Surrogate-model predictions

According to ML-estimated HSE06, an interstitial H atom next to an interstitial H atom (H(i)–H(i)) in bixbyite Y2O3 has an association energy ((H(i)–H(i))^{×} from H(i)′ + H(i)^{•}, energy released on pairing) of 0.89 eV. At the ML-estimated HSE06 level, As on Zr's site next to Nb on Zr's site in monoclinic ZrO2 (P21/c) shows an association energy ((As(Zr)–Nb(Zr))′ from As(Zr)′ + Nb(Zr)^{×}, energy released on pairing) of 0.11 eV.